{"formula": "beta′-LiZr2(PO4)3", "xc": "ML-r²SCAN", "effective hole mass [m₀]": 7.6}
{"formula": "AlGa6B3N10", "sg": "P-6m2", "xc": "ML-r²SCAN", "effective hole mass [m₀]": 1.72}